These calculated values have been blurred a little, so none is exact

Q: What does approximate HSE06 give for the F-Sc pair (F_{O}–Sc_{Hf}) in polar orthorhombic HfO2 (space group Pca2_1, #29)?
A: The transition level above valence band (+1/0) is 0.52 eV.